# Predictions of a model fitted to DFT for possibly hypothetical materials

Calculations on MgPd on 6H-SiC(000-1) with ML-r²SCAN yield an areal energy density of the interface of 1.80 J/m^2.
With ML-r²SCAN, we obtain for PtGe on AlGaSb2(001) an areal energy density of the interface of 0.17 J/m^2.
Calculations on a MgEr/GaSb(110) Schottky junction with ML-r²SCAN yield an areal energy density of the interface of -1.21 J/m^2.
Calculations on YPb3 on AlN(0001) with ML-r²SCAN yield an areal energy density of the interface of 1.20 J/m^2.
Calculations on a VPt/AlGaN₂(0001̄) Schottky junction with ML-r²SCAN yield an areal energy density of the interface of 1.12 J/m^2.
Calculations on a Sn₄As₃/Si(001) Schottky junction, with W segregation with ML-r²SCAN yield an areal energy density of the interface of 0.90 J/m^2.
Calculations on an AuCu/CdSe(101̄0) Schottky junction with ML-r²SCAN yield an areal energy density of the interface of 0.76 J/m^2.
Calculations on a Sc₃Si₅/Ga₂AsP(001) Schottky junction with ML-r²SCAN yield an areal energy density of the interface of 0.15 J/m^2.
Calculations on an ErSb/BP(110) Schottky junction with ML-r²SCAN yield an areal energy density of the interface of 1.49 J/m^2.
With ML-r²SCAN, we obtain for a ZrIr₂/InAlP₂(110) Schottky junction an areal energy density of the interface of 0.54 J/m^2.
With ML-r²SCAN, we obtain for a PdSb₂/ZnSe(001) Schottky junction an areal energy density of the interface of 0.97 J/m^2.
Calculations on a Mo₂C/ZnO(0001) Schottky junction with ML-r²SCAN yield an areal energy density of the interface of 0.29 J/m^2.